# A fitted model's guesses for real and hypothetical materials

formula  theory  remark  result
Fm-3m MgO(100) on Pnma LaGaO3(100)  ML-r²SCAN+rVV10 with HSE06 band edges  -  VBO (MgO − LaGaO3) 1.01 eV
Ca4P2O(101) covered by CuAlTe2(001)  ML-r²SCAN+rVV10 with HSE06 band edges  -  VBO (CuAlTe2 − Ca4P2O) -0.23 eV
ilmenite-type CaSnO3(10-14) covered by cubic LaAlO3(110)  ML-r²SCAN+rVV10 with HSE06 band edges  -  VBO (LaAlO3 − CaSnO3) 0.63 eV
AgCl(100) covered by Ge2Sb2Te5(0001)  ML-r²SCAN+rVV10 with HSE06 band edges  -  VBO (Ge2Sb2Te5 − AgCl) 0.79 eV
AgGaSe2(101) covered by ZrS2(0001), fit 2  ML-r²SCAN+rVV10 with HSE06 band edges  -  VBO (ZrS2 − AgGaSe2) -0.94 eV
BeTe(110) covered by Y2O3(110)  ML-r²SCAN+rVV10 with HSE06 band edges  -  VBO (Y2O3 − BeTe) -3.20 eV
ZnSe(100) covered by LaOCl(001)  ML-r²SCAN+rVV10 with HSE06 band edges  -  VBO (LaOCl − ZnSe) -2.41 eV
hexagonal CdS(10-10) covered by PrSF(001)  ML-r²SCAN+rVV10 with HSE06 band edges  4f levels left out  VBO (PrSF − CdS) -0.47 eV
Pnma GaO2H(100) on Cc Cu2GeSe3(010)  ML-r²SCAN+rVV10 with HSE06 band edges  -  VBO (GaO2H − Cu2GeSe3) -3.92 eV
P42/mnm GeO2(110) on Fm-3m SrO(100)  ML-r²SCAN+rVV10 with HSE06 band edges  -  VBO (GeO2 − SrO) -3.02 eV
Er2Zr2O7(110) (Fd-3m) covered by Cs2HgO2(001)  ML-r²SCAN+rVV10 with HSE06 band edges  4f levels left out  VBO (Cs2HgO2 − Er2Zr2O7) 1.13 eV
TiS3(001) covered by InP(111)B, fit 2  ML-r²SCAN+rVV10 with HSE06 band edges  -  VBO (InP − TiS3) 0.63 eV